Values estimated by a neural network (not simulated directly).

Formula, Space group, Theory, Drude plasma energy (maximum over directions) [eV]
Zr4NiSn, I4/mcm, ML-DFT (r2SCAN), 3.0
CrTiAl3, "R-3, rhombohedral", ML-DFT (r2SCAN), 2.6
Mg3V3Ag2, Immm, ML-DFT (r2SCAN), 3.7
Mg6Al7CuNi2Ag5, "P-3m1, trigonal", ML-DFT (r2SCAN), 6.5
FeGe2, C2/m, ML-DFT (r2SCAN), 3.5
Nb6Rh5Sn, "Immm, orthorhombic", ML-DFT (r2SCAN), 5.4
Sc2Pd9Sb, "Immm, orthorhombic", ML-DFT (r2SCAN), 3.8
Ti3Cu4Ge4, "Immm, orthorhombic", ML-DFT (r2SCAN), 3.0